# Output of a DFT surrogate for materials that may not exist

Ga0.25Al0.75As–Ga0.75In0.25As heterointerface (substrate: In0.5Al0.5As(001)) by ML-HSE06 + spin-orbit coupling (remark: this method failed a lab check) => valence band offset of the first layer with respect to the second layer -0.3 eV
Cd0.8125Zn0.1875Se–Ga0.1875In0.8125P heterointerface (substrate: InP(001)) by ML-HSE06 + spin-orbit coupling (remark: this method failed a lab check) => valence band offset of the first layer with respect to the second layer -0.3 eV
Si0.65625Ge0.34375/Si0.15625Ge0.84375 on Si0.25Ge0.75(110) by ML-HSE06 + spin-orbit coupling (remark: this method failed a lab check) => valence band offset of the first layer with respect to the second layer -0.3 eV
In0.5625Al0.4375As0.6875Sb0.3125–MgTe heterointerface (substrate: CdS(001)) by ML-HSE06 + spin-orbit coupling (remark: this method failed a lab check) => valence band offset of the first layer with respect to the second layer 0.8 eV
Ga0.8125In0.1875As–Si0.09375Ge0.84375Sn0.0625 heterointerface (substrate: Ge(001)) by ML-HSE06 + spin-orbit coupling (remark: this method failed a lab check) => valence band offset of the first layer with respect to the second layer -0.5 eV
MgTe0.1875S0.8125–Zn0.1875Cd0.8125Se0.9375Te0.0625 heterointerface (substrate: InP(110)) by ML-HSE06 + spin-orbit coupling (remark: this method failed a lab check) => valence band offset of the first layer with respect to the second layer -0.6 eV
Hg0.25Mg0.75S0.375Se0.3125Te0.3125/In0.125Al0.875Sb on In0.75Al0.25As(001) by ML-HSE06 + spin-orbit coupling (remark: this method failed a lab check) => valence band offset of the first layer with respect to the second layer -1.4 eV
Ge/Al0.0625Ga0.9375As0.8125P0.1875 on Ge0.90625Sn0.09375(001) by ML-HSE06 + spin-orbit coupling (remark: this method failed a lab check) => valence band offset of the first layer with respect to the second layer 0.6 eV
Al0.875Ga0.125As0.375Sb0.625–In0.625Al0.375As0.75Sb0.25 heterointerface (substrate: AlAs0.25Sb0.75(001)) by ML-HSE06 + spin-orbit coupling (remark: this method failed a lab check) => valence band offset of the first layer with respect to the second layer 0.0 eV
Hg0.3125Zn0.5Mg0.1875Se–MgSe heterointerface (substrate: InP(001)) by ML-HSE06 + spin-orbit coupling (remark: this method failed a lab check) => valence band offset of the first layer with respect to the second layer 0.9 eV
Al0.4375In0.5625As–In0.25Ga0.75As0.25Sb0.75 heterointerface (substrate: In0.5625Al0.4375As(001)) by ML-HSE06 + spin-orbit coupling (remark: this method failed a lab check) => valence band offset of the first layer with respect to the second layer -1.0 eV
Mg0.0625Cd0.9375S–InSb heterointerface (substrate: InP(001)) by ML-HSE06 + spin-orbit coupling (remark: this method failed a lab check) => valence band offset of the first layer with respect to the second layer -2.4 eV
Ga0.5625Al0.4375As–AlP0.75As0.25 heterointerface (substrate: Al0.1875Ga0.8125As(110)) by ML-HSE06 + spin-orbit coupling (remark: this method failed a lab check) => valence band offset of the first layer with respect to the second layer 0.6 eV
Ga0.75Al0.25As–Hg0.25Cd0.75S0.8125Te0.1875 heterointerface (substrate: GaAs(110)) by ML-HSE06 + spin-orbit coupling (remark: this method failed a lab check) => valence band offset of the first layer with respect to the second layer 0.4 eV
In0.25Ga0.75As0.1875Sb0.8125/In0.0625Ga0.9375Sb on InAs(001) by ML-HSE06 + spin-orbit coupling (remark: this method failed a lab check) => valence band offset of the first layer with respect to the second layer -0.1 eV
In0.125Al0.875N/Al0.8125Ga0.1875N on Al0.1875Ga0.8125N(0001) by ML-HSE06 + spin-orbit coupling (remark: this method failed a lab check) => valence band offset of the first layer with respect to the second layer 0.0 eV
AlP0.6875As0.3125–AlP heterointerface (substrate: In0.375Al0.625P(001)) by ML-HSE06 + spin-orbit coupling (remark: this method failed a lab check) => valence band offset of the first layer with respect to the second layer 0.1 eV
GaSb/Al0.25Ga0.75Sb on InAs0.875Sb0.125(001) by ML-HSE06 + spin-orbit coupling (remark: this method failed a lab check) => valence band offset of the first layer with respect to the second layer 0.1 eV
GaAs0.25Sb0.75/In0.875Al0.125As0.375Sb0.625 on InP(001) by ML-HSE06 + spin-orbit coupling (remark: this method failed a lab check) => valence band offset of the first layer with respect to the second layer -0.1 eV
Al0.375Ga0.625As0.9375P0.0625/Al0.5Ga0.5As0.8125P0.1875 on GaAs(001) by ML-HSE06 + spin-orbit coupling (remark: this method failed a lab check) => valence band offset of the first layer with respect to the second layer 0.1 eV
Ga0.125In0.875As–Cd0.0625Zn0.9375Te heterointerface (substrate: In0.875Ga0.125As(001)) by ML-HSE06 + spin-orbit coupling (remark: this method failed a lab check) => valence band offset of the first layer with respect to the second layer 0.0 eV
MgS–Mg0.9375Zn0.0625Se heterointerface (substrate: GaAs(001)) by ML-HSE06 + spin-orbit coupling (remark: this method failed a lab check) => valence band offset of the first layer with respect to the second layer -1.0 eV
In0.1875Al0.25Ga0.5625As–In0.5Al0.25Ga0.25P heterointerface (substrate: GaAs(001)) by ML-HSE06 + spin-orbit coupling (remark: this method failed a lab check) => valence band offset of the first layer with respect to the second layer 0.6 eV
Ge0.3125Sn0.6875–Sn0.0625Si0.9375 heterointerface (substrate: Si(001)) by ML-HSE06 + spin-orbit coupling (remark: this method failed a lab check) => valence band offset of the first layer with respect to the second layer 1.2 eV
InAs/In0.25Al0.75As0.3125Sb0.6875 on In0.25Al0.75Sb(001) by ML-HSE06 + spin-orbit coupling (remark: this method failed a lab check) => valence band offset of the first layer with respect to the second layer -0.1 eV
In0.5625Al0.0625Ga0.375P–In0.3125Al0.6875As0.5Sb0.5 heterointerface (substrate: Hg0.5Mg0.5S(110)) by ML-HSE06 + spin-orbit coupling (remark: this method failed a lab check) => valence band offset of the first layer with respect to the second layer -0.8 eV
GaP–Al0.4375Ga0.5625As0.625Sb0.375 heterointerface (substrate: Al0.625Ga0.375P(110)) by ML-HSE06 + spin-orbit coupling (remark: this method failed a lab check) => valence band offset of the first layer with respect to the second layer -1.1 eV
Zn0.6875Mg0.3125O–Ga0.8125In0.1875N heterointerface (substrate: ZnO(10−10)) by ML-HSE06 + spin-orbit coupling (remark: this method failed a lab check) => valence band offset of the first layer with respect to the second layer -0.4 eV
Hg0.0625Cd0.125Mg0.8125S0.3125Te0.6875–Ga0.3125Al0.6875Sb heterointerface (substrate: InP(001)) by ML-HSE06 + spin-orbit coupling (remark: this method failed a lab check) => valence band offset of the first layer with respect to the second layer -1.2 eV
GaP0.6875As0.3125–GaAs heterointerface (substrate: In0.3125Al0.6875As(001)) by ML-HSE06 + spin-orbit coupling (remark: this method failed a lab check) => valence band offset of the first layer with respect to the second layer -0.1 eV
ZnSe0.8125S0.1875–GaAs heterointerface (substrate: GaAs(001)) by ML-HSE06 + spin-orbit coupling (remark: this method failed a lab check) => valence band offset of the first layer with respect to the second layer -1.0 eV
Ga0.3125In0.6875As–Al0.8125In0.1875As heterointerface (substrate: InP(001)) by ML-HSE06 + spin-orbit coupling (remark: this method failed a lab check) => valence band offset of the first layer with respect to the second layer 0.4 eV